Rough figures, taken from calculations and perturbed at random

At the approximate hybrid DFT (HSE06) level, a nearest-neighbor Hᵢ–Hᵢ pair in gallium nitride (GaN) shows a binding energy (positive if they attract) (between neutral defects) of 2.68 eV.

At the approximate hybrid DFT (HSE06) level, a nearest-neighbor C_{O}–Mo_{In} pair in bixbyite indium oxide (remark: a level of C_O–Mo_In may be missing) shows a binding energy (positive if they attract) (C_O(+2) + Mo_In(+1) → C_O–Mo_In(+3)) of 0.94 eV.

According to approximate hybrid DFT (HSE06), Fe on Ga's site next to Zr on Ga's site in beta-Ga2O3 (space group C2/m) has a binding energy (positive if they attract) (between neutral defects) of 1.49 eV.

At the approximate hybrid DFT (HSE06) level, a nearest-neighbor B_{C}–N_{C} pair in diamond (carbon) shows a binding energy (positive if they attract) (B_C(-1) + N_C(+1) → B_C–N_C(0)) of 2.24 eV.

At the approximate hybrid DFT (HSE06) level, a nearest-neighbor F_{O}–In_{Zn} pair in zinc oxide (ZnO) shows a binding energy (positive if they attract) (Fermi level at the valence band's top) of -0.62 eV.

According to approximate hybrid DFT (HSE06), a nearest-neighbor C_{O}–V_{O} pair in monoclinic hafnium oxide (space group P2₁/c) has a binding energy (positive if they attract) (C_O(+2) + v_O(+2) → C_O–v_O(+4)) of -0.27 eV.

At the approximate hybrid DFT (HSE06) level, a nearest-neighbor Hf_{Al}–La_{Al} pair in corundum (alumina) shows a binding energy (positive if they attract) (Hf_Al(+1) + La_Al(+1) → Hf_Al–La_Al(+2)) of 0.14 eV.

At the approximate hybrid DFT (HSE06) level, Si on Sc's site next to Zr on Sc's site in cubic Sc2O3 (space group Ia-3) shows a binding energy (positive if they attract) (Si_Sc(+1) + Zr_Sc(0) → Si_Sc–Zr_Sc(+1)) of -0.25 eV.

At the approximate hybrid DFT (HSE06) level, Ga on Hf's site next to W on Hf's site in HfZrO4 (space group Pc) (an ordered alloy) (remark: a level of Ga_Hf–W_Hf may be missing) shows a binding energy (positive if they attract) (Ga_Hf(-1) + W_Hf(+1) → Ga_Hf–W_Hf(0)) of 0.4 eV.

At the approximate hybrid DFT (HSE06) level, a nearest-neighbor F_{O}–V_{O} pair in monoclinic zirconia shows a binding energy (positive if they attract) (F_O(0) + v_O(-1) → F_O–v_O(-1)) of 0.27 eV.

At the approximate hybrid DFT (HSE06) level, Mg on Al's site next to a vacancy of Al in wurtzite AlN (space group P63mc) (remark: Mg_Al–v_Al can rearrange into a lower defect; v_Al can rearrange into a lower defect) shows a binding energy (positive if they attract) (Mg_Al(-1) + v_Al(+1) → Mg_Al–v_Al(0)) of 0.37 eV.

According to approximate hybrid DFT (HSE06), interstitial H next to interstitial H in anatase TiO2 (space group I41/amd) has a binding energy (positive if they attract) (between neutral defects) of 0.15 eV.

At the approximate hybrid DFT (HSE06) level, a nearest-neighbor P_{Ge}–Sn_{Ge} pair in zinc blende SiGe (compositionally ordered alloy) (remark: P_Ge–Sn_Ge(+1) can rearrange into a lower defect; Sn_Ge(0) can rearrange into a lower defect) shows a binding energy (positive if they attract) (P_Ge(+1) + Sn_Ge(0) → P_Ge–Sn_Ge(+1)) of -0.42 eV.

At the approximate hybrid DFT (HSE06) level, Sb on Sn's site next to Ta on Sn's site in rutile SnO2 (space group P42/mnm) shows a binding energy (positive if they attract) (Sb_Sn(+1) + Ta_Sn(+1) → Sb_Sn–Ta_Sn(+2)) of -0.03 eV.

According to approximate hybrid DFT (HSE06), a nearest-neighbor F_{Te}–V_{Cd} pair in cadmium telluride (CdTe) has a binding energy (positive if they attract) (Fermi level at the conduction band's bottom) of 1.05 eV.

According to approximate hybrid DFT (HSE06), a nearest-neighbor Y_{Ge}–Hᵢ pair in alpha-quartz germanium dioxide (remark: Y_Ge can rearrange into a lower defect) has a binding energy (positive if they attract) (Y_Ge(0) + H_i(+1) → Y_Ge–H_i(+1)) of 0.95 eV.

According to approximate hybrid DFT (HSE06), a nearest-neighbor V_{O}–V_{O} pair in tetragonal strontium titanate (remark: sensitive to the host's soft mode; the perfect host can distort, which the reference lacks; v_O–v_O(+4) may not be converged) has a binding energy (positive if they attract) (Fermi level at the conduction band's bottom) of 0.04 eV.

According to approximate hybrid DFT (HSE06), a nearest-neighbor Sn_{Ga}–Oᵢ pair in IGZO (InGaZnO₄) (space group P2/m) (compositionally ordered alloy) (remark: Sn_Ga–O_i(+1) is lower with its parts further apart) has a binding energy (positive if they attract) (Sn_Ga(+1) + O_i(0) → Sn_Ga–O_i(+1)) of -0.16 eV.

At the approximate hybrid DFT (HSE06) level, a nearest-neighbor Cl_{S}–Ti_{Mo} pair in 2H-molybdenum disulfide (space group P6₃/mmc) shows a binding energy (positive if they attract) (between neutral defects) of 1.48 eV.

At the approximate hybrid DFT (HSE06) level, a nearest-neighbor V_{Ge}–Oᵢ pair in germanium (Ge) shows a binding energy (positive if they attract) (v_Ge(-2) + O_i(0) → v_Ge–O_i(-2)) of 0.96 eV.

At the approximate hybrid DFT (HSE06) level, a nearest-neighbor O_{P}–Sn_{In} pair in indium phosphide (InP) shows a binding energy (positive if they attract) (O_P(0) + Sn_In(+1) + e⁻ → O_P–Sn_In(0)) of 0.97 eV.

At the approximate hybrid DFT (HSE06) level, a nearest-neighbor Ta_{W}–Hᵢ pair in 2H-tungsten disulfide (space group P6₃/mmc) shows a binding energy (positive if they attract) (between neutral defects) of 1.17 eV.

At the approximate hybrid DFT (HSE06) level, a nearest-neighbor B_{C}–B_{C} pair in 3C-silicon carbide shows a binding energy (positive if they attract) (B_C(-1) + B_C(0) → B_C–B_C(-1)) of 0.81 eV.

At the approximate hybrid DFT (HSE06) level, a nearest-neighbor C_{Si}–Hf_{Si} pair in β-silicon nitride shows a binding energy (positive if they attract) (C_Si(-2) + Hf_Si(0) → C_Si–Hf_Si(-2)) of 1.41 eV.

According to approximate hybrid DFT (HSE06), a nearest-neighbor C_{As}–Hᵢ pair in CuAu-type InGaAs₂ (compositionally ordered alloy) has a binding energy (positive if they attract) (between neutral defects) of 2.03 eV.

At the approximate hybrid DFT (HSE06) level, a vacancy of O next to a vacancy of Si in HfSiO4 (space group I41/amd) (remark: v_O–v_Si can rearrange into a lower defect; v_Si(0) can rearrange into a lower defect; v_Si can rearrange into a lower defect) shows a binding energy (positive if they attract) (between neutral defects) of 6.17 eV.

At the approximate hybrid DFT (HSE06) level, a nearest-neighbor Ge_{Si}–P_{Si} pair in silicon (Si) shows a binding energy (positive if they attract) (Ge_Si(0) + P_Si(+1) → Ge_Si–P_Si(+1)) of 0.08 eV.

At the approximate hybrid DFT (HSE06) level, a nearest-neighbor C_{O}–N_{O} pair in alpha-quartz silica shows a binding energy (positive if they attract) (C_O(+1) + N_O(0) → C_O–N_O(+1)) of 4.73 eV.

At the approximate hybrid DFT (HSE06) level, a nearest-neighbor N_{O}–Y_{Sn} pair in alpha-tin monoxide (space group P4/nmm) (remark: N_O–Y_Sn(0) has rearranged away from the named sites) shows a binding energy (positive if they attract) (between neutral defects) of 0.77 eV.

At the approximate hybrid DFT (HSE06) level, a nearest-neighbor O_{Se}–Ta_{W} pair in 2H-tungsten diselenide shows a binding energy (positive if they attract) (O_Se(0) + Ta_W(-1) + h⁺ → O_Se–Ta_W(0)) of 0.18 eV.

At the approximate hybrid DFT (HSE06) level, a nearest-neighbor Cu_{Ga}–N_{As} pair in gallium arsenide (GaAs) shows a binding energy (positive if they attract) (between neutral defects) of 0.15 eV.